Neural-network predictions for known or invented materials

Crystal  Space group  Functional  Elastic tensor component C33 [GPa]
Zn6GaAl12  R-3  ML-r2SCAN  133
orthorhombic diniobium pentoxide  Cmcm, No. 63  ML-r2SCAN  167